About these data: all values are estimated by a machine-learned model of the named method and are neither calculated nor measured. Some random noise has been added.

With ML-estimated r²SCAN+rVV10, the work of separation after relaxation for Ir(111)/Ta2O5(111) with 2.0 sulfur atoms per square nanometre between film and substrate (remark: this method failed a lab check: a work of adhesion's change between two substrates) is about 0.4 J/m².
Note that the ML-estimated r²SCAN relaxed work of adhesion for W(110) on TiSi-terminated Ti5Si3(10-11) with zirconium at 4.1 atoms per nm² where the two meet (remark: not checked against measurements) is about 3.3 J/m².
The table lists the ML-estimated r²SCAN+rVV10 relaxed work of separation (impurity left on the energetically preferred surface) for an interface holding hydrogen at 12.8 atoms per nm² between In(101) and ZrSi2(001) (remark: this method has passed no lab check, and failed one on pairs that react) as 0.6 J/m².
Going by ML-estimated r²SCAN+rVV10, the relaxed separation work (lower of the values for leaving the impurity on the film or on the substrate) for the Bi(0001)/Mo-terminated SrMoO3(001) boundary decorated with 6.4 atoms/nm² of chlorine (remark: this method has passed no lab check, and failed one on pairs that react) should be 0.6 J/m².
Modelling LaScO3(100) covered first with fluorine at an areal density of 8.0 nm^-2 and then with Zn(0001) (remark: not checked against measurements) with ML-estimated r²SCAN, one finds that the relaxed work of separation (cost per unit area of detaching the film, with the impurity on the more favourable face) is about 1.4 J/m².
If ML-estimated r²SCAN is used for a film of Ru(0001) on Pd-terminated PdCoO2(0001) with an amount of oxygen equivalent to 1/4 ML at the interface (remark: not checked against measurements), the resulting work of separation (relaxed separated slabs minus the joined interface, per unit area, with the impurity on its preferred side) is 2.95 J/m².
Density functional theory with ML-estimated r²SCAN+rVV10 puts the work of separation for an overlayer of Al3Sc(111) on TiSi(001) with hydrogen at a coverage of 0.95 ML at the buried interface (remark: this method has passed no lab check, and failed one on pairs that react) at 1.5 J/m².
The work of separation (relaxed separated slabs minus the joined interface, per unit area, with the impurity on its preferred side) for the W(110)-on-α-cristobalite-type SiO2(101) interface carrying boron at 9.8 atoms per nm² (remark: not checked against measurements), according to ML-estimated r²SCAN, is about 0.1 J/m².
The ML-estimated r²SCAN+rVV10 number for the relaxed separation energy per unit area of Ni(111) on BaF2(111) with 10.6 boron atoms per square nanometre trapped beneath the film (remark: this method failed a lab check: a work of adhesion's change between two substrates) is 0.34 J/m².
According to ML-estimated r²SCAN, the work of separation for a film of NiAl(110) on Ta-terminated Ta2B(001) with an amount of chlorine equivalent to 0.17 ML at the interface (remark: not checked against measurements) equals about 1.17 J/m².
The relaxed separation work (lower of the values for leaving the impurity on the film or on the substrate) that ML-estimated r²SCAN assigns to an interface holding a sheet density of 1.1e15 manganese atoms per cm² between Ir(001) and RuO2(110) (remark: not checked against measurements) is 3.5 J/m².
In this work, the relaxed film-substrate work of separation for the interface between Sn(100) and Hf-terminated SrHfO3(101) containing 1.2e15 atoms/cm² of chromium (remark: this method failed a lab check: a work of adhesion's change between two substrates) at the ML-estimated r²SCAN+rVV10 level is 1.3 J/m².
For a system consisting of TiN(001)/rutile-type TiO2(100) with 7.4e14 manganese atoms per square centimetre between film and substrate (remark: this method failed a lab check: a work of adhesion's change between two substrates), the ML-estimated r²SCAN+rVV10 relaxed interfacial work of separation is about 1.7 J/m².
The relaxed interfacial work of separation for the Li(110)/HfC(110) boundary decorated with 1.3e15 atoms/cm² of magnesium (remark: not checked against measurements), according to ML-estimated r²SCAN, is about 1.4 J/m².
